crystal; space group; case; theory; remark; result
MgZn5O6; P31m, trigonal; P_O center, under the most favorable growth conditions for the defect; ML-r2SCAN with HSE06 band edges; further charges may be stable; formation energy with Fermi level in mid gap 2.95 eV
NbSe2Br2; P-1; interstitial Cu; an ML model of the study of a defect (r2SCAN+rVV10, against HSE06's band edges); further charges may be stable; defect's formation energy in mid-gap, under the growth that favours it 1.20 eV
orthopyroxene magnesium metagermanate; -; Li_Mg center, under the most favorable growth conditions for the defect; ML-r2SCAN with HSE06 band edges; further charges may be stable; formation energy with Fermi level in mid gap 0.87 eV
Cu2ZnSiTe4; Pmn21; interstitial H; an ML model of the study of a defect (r2SCAN+rVV10, against HSE06's band edges); further charges may be stable; defect's formation energy in mid-gap, under the growth that favours it 1.38 eV
Cd2Te3O8; C2/c; O vacancy, in the growth that favours it most; ML-r2SCAN with HSE06 band edges; further charges may be stable; formation energy with Fermi level in mid gap 1.29 eV
LiTlTe; P4/nmm, tetragonal; V_Te center, under the most favorable growth conditions for the defect; ML-r2SCAN+rVV10 with HSE06 band edges; further charges may be stable; formation energy with Fermi level in mid gap 1.36 eV
Ag3PS4 (silver thiophosphate); Pmn21, orthorhombic; H_i center, under the most favorable growth conditions for the defect; ML-r2SCAN with HSE06 band edges; further charges may be stable; formation energy with Fermi level in mid gap 1.55 eV
Hg5In2S8; I-4m2, tetragonal; V_Hg center, under the most favorable growth conditions for the defect; ML-r2SCAN+rVV10 with HSE06 band edges; further charges may be stable; formation energy with Fermi level in mid gap 1.55 eV
Al4GeO8; C2/m, monoclinic; Re_i center; an ML model of the study of a defect (r2SCAN, against HSE06's band edges); further charges may be stable; defect's formation energy in mid-gap, under the growth that favours it 4.55 eV
Zn3Sc2N4; P-3m1; Sc on Zn's site, in the growth that favours it most; ML-r2SCAN with HSE06 band edges; further charges may be stable; formation energy with Fermi level in mid gap 0.94 eV
tetragonal lithium metaborate; -; F_O center, under the most favorable growth conditions for the defect; ML-r2SCAN with HSE06 band edges; further charges may be stable; formation energy with Fermi level in mid gap 1.70 eV
Ge5Si11; P1, triclinic; Ag_Ge center, under the most favorable growth conditions for the defect; ML-r2SCAN with HSE06 band edges; further charges may be stable; formation energy with Fermi level in mid gap 2.24 eV
SrCaO2; Pnma, orthorhombic; V_Ca center, under the most favorable growth conditions for the defect; ML-r2SCAN with HSE06 band edges; further charges may be stable; formation energy with Fermi level in mid gap 0.01 eV
Ba2VSe4; P21/m, monoclinic; N_Se center, under the most favorable growth conditions for the defect; ML-r2SCAN+rVV10 with HSE06 band edges; further charges may be stable; formation energy with Fermi level in mid gap 2.36 eV
C16H14CdN6S4; P-1, triclinic; H_i center, under the most favorable growth conditions for the defect; ML-r2SCAN with HSE06 band edges; further charges may be stable; formation energy with Fermi level in mid gap 1.21 eV
CaGa2Te4; P4/nbm, tetragonal; Mg_Ga center, under the most favorable growth conditions for the defect; ML-r2SCAN+rVV10 with HSE06 band edges; further charges may be stable; formation energy with Fermi level in mid gap 0.61 eV
GeSi2C3; Cmc21, orthorhombic; H_i center; an ML model of the study of a defect (r2SCAN+rVV10, against HSE06's band edges); further charges may be stable; defect's formation energy in mid-gap, under the growth that favours it 2.82 eV
Cd2GeSiAs4; I-4, tetragonal; V_Si center, under the most favorable growth conditions for the defect; ML-r2SCAN with HSE06 band edges; further charges may be stable; formation energy with Fermi level in mid gap 1.57 eV
In5P3S3; Pmm2; S vacancy, in the growth that favours it most; ML-r2SCAN+rVV10 with HSE06 band edges; further charges may be stable; formation energy with Fermi level in mid gap 0.77 eV
thortveitite-type indium disilicate; -; F_O center, under the most favorable growth conditions for the defect; ML-r2SCAN with HSE06 band edges; further charges may be stable; formation energy with Fermi level in mid gap -0.43 eV
Sb2W3O12; P21/c; interstitial H; an ML model of the study of a defect (r2SCAN, against HSE06's band edges, with one trapped carrier's self-interaction removed); further charges may be stable; defect's formation energy in mid-gap, under the growth that favours it 0.12 eV
Rb2PdF6; Fm-3m, cubic; S_F center, under the most favorable growth conditions for the defect; ML-r2SCAN with HSE06 band edges; further charges may be stable; formation energy with Fermi level in mid gap 2.29 eV
Sr2NF (strontium nitride fluoride); Fd-3m, cubic; La_Sr center, under the most favorable growth conditions for the defect; ML-r2SCAN with HSE06 band edges; further charges may be stable; formation energy with Fermi level in mid gap -0.44 eV
orthorhombic aluminum tetraoxycarbide; Cmc21, no. 36; Bi replacing Al, at the defect's most favorable μ limit; ML-r2SCAN with HSE06 band edges; further charges may be stable; formation energy with Fermi level in mid gap 4.47 eV
YNbO4 (yttrium niobate); I41/a, tetragonal; N_O center, under the most favorable growth conditions for the defect; ML-r2SCAN with HSE06 band edges; further charges may be stable; formation energy with Fermi level in mid gap 1.82 eV
Cu2SiS3; Cmc21, orthorhombic; C_S center, under the most favorable growth conditions for the defect; ML-r2SCAN with HSE06 band edges; further charges may be stable; formation energy with Fermi level in mid gap 1.99 eV
BaBi6O4(SbO4)4; P-1; O vacancy, in the growth that favours it most; ML-r2SCAN with HSE06 band edges; further charges may be stable; formation energy with Fermi level in mid gap 0.61 eV
Te8S9; P2/c, monoclinic; Te_S center; an ML model of the study of a defect (r2SCAN+rVV10, against HSE06's band edges); further charges may be stable; defect's formation energy in mid-gap, under the growth that favours it 0.04 eV
MgV2O6 (magnesium metavanadate); C2/m, monoclinic; Ni_Mg center; an ML model of the study of a defect (r2SCAN, against HSE06's band edges); further charges may be stable; defect's formation energy in mid-gap, under the growth that favours it 0.28 eV
Ag2CdGeTe3Se; Cm, monoclinic; B_Ge center, under the most favorable growth conditions for the defect; ML-r2SCAN+rVV10 with HSE06 band edges; further charges may be stable; formation energy with Fermi level in mid gap 1.25 eV
ZnTiO3 (zinc metatitanate); R-3, rhombohedral; Ag_Zn center, under the most favorable growth conditions for the defect; ML-r2SCAN with HSE06 band edges; further charges may be stable; formation energy with Fermi level in mid gap 1.27 eV
Ca5Ga2Sb6; Pbam, orthorhombic; Te_Sb center, under the most favorable growth conditions for the defect; ML-r2SCAN+rVV10 with HSE06 band edges; further charges may be stable; formation energy with Fermi level in mid gap 0.84 eV